These calculated values have been blurred a little, so none is exact

When Ag(i)(+1) in WS2 (bulk 2H) is calculated with approximate HSE06, the rate-limiting migration barrier (within the (0 0 1) plane) is 0.31 eV. We ran approximate HSE06 on vacancy-mediated S_As (V_As partner) [-2] in AlAs (space group F-43m) (zinc-blende) and found that its hopping barrier for long-range diffusion (in all three dimensions) is 2.76 eV.